Values estimated by a neural network for known or invented materials.

With ML-r²SCAN, we obtain for RbSbS₃ (#4) a shear modulus of 7.9 GPa.
With ML-r2SCAN with HSE06's shift, we obtain for glassy germanium-antimony-selenium (38 at.% Ge, 7 at.% Sb and 55 at.% Se) (remark: a learned potential made the glass; this method failed a lab check) a predicted Tauc gap of 1.10 eV.
With an ML model of a dielectric-dependent hybrid+SOC, we obtain for the junction between Ag₀.₅Na₀.₅NbO₃ and CaSnO₃ on SrSnO₃(001) (remark: this method failed a lab check) an electron barrier from the first layer into the second of 0.78 eV.
With ML-r2SCAN+rVV10, we obtain for Bi₃In₂Te₅ (#139) a shear modulus of 15.7 GPa.